Machine-learning estimates, not calculations

| Formula | Method | Remark | Result |
|---|---|---|---|
| tetragonal TiGa₃ (112) on D022 NbGa₃ (001) | ML-predicted r2SCAN+rVV10 | - | separation work 3.14 J/m² |
| orthorhombic Ir₂Si (001) on orthorhombic YF₃ (010) | ML-predicted r2SCAN+rVV10 | this method failed a lab check: work of separation | separation work 0.42 J/m² |
| hexagonal Dy (101̄0) on hexagonal MoS₂ (0001) | ML-predicted r2SCAN+rVV10 | this method failed a lab check: work of separation | separation work 1.63 J/m² |
| cubic CoSi (110) on tetragonal AuI (001) | ML-predicted r2SCAN+rVV10 | this method failed a lab check: work of separation | separation work 0.4 J/m² |
| orthorhombic Ge₂ON₂ (110) on monoclinic BiO₂ (100) | ML-predicted r2SCAN+rVV10 | - | separation work 1.75 J/m² |
| tetragonal Zr₂Si (211) on β-PbF₂ (111) | ML-predicted r2SCAN+rVV10 | this method failed a lab check: work of separation | separation work 2.03 J/m² |
| Cmce Ga(100) on P4/nmm CuMnAs(001) | ML-predicted r2SCAN+rVV10 | - | separation work 2.41 J/m² |
| BaF₂ (111) (fluorite type)–Be (0001) interface | ML-predicted r2SCAN+rVV10 | this method failed a lab check: a work of adhesion's change between two substrates | ideal work of separation (W_sep) 0.56 J/m² |
| fcc Cu (110) on D03 Fe₃Al (100) | ML-predicted r2SCAN+rVV10 | - | separation work 3.39 J/m² |
| fcc Ni (110) on chalcopyrite CuInTe₂ (001) | ML-predicted r2SCAN+rVV10 | this method failed a lab check: work of separation | separation work 2.21 J/m² |
| CrB-type TaB (001) on rhombohedral CuRhO₂ (011̄2) | ML-predicted r2SCAN+rVV10 | this method failed a lab check: work of separation | separation work 3.56 J/m² |
| CsCl-type TmTl (100) on cubic Nb₃Sn (100) | ML-predicted r2SCAN+rVV10 | - | separation work 3.08 J/m² |
| marcasite-type NiSb₂ (101) on tetragonal Ti₄O₅ (100) | ML-predicted r2SCAN+rVV10 | - | separation work 1.67 J/m² |
| monoclinic Ta₂Te₃ (201̄) on cubic MgS (100) | ML-predicted r2SCAN+rVV10 | this method failed a lab check: work of separation | separation work 0.27 J/m² |
| anti-Ruddlesden–Popper Ca₄Bi₂O (001) on tetragonal BaTe₂ (112) | ML-predicted r2SCAN+rVV10 | - | separation work 0.48 J/m² |
| cubic Sr₃SnO (110) on orthorhombic Ba₂ZnSb₂ (010) | ML-predicted r2SCAN+rVV10 | this method failed a lab check: work of separation | separation work 0.59 J/m² |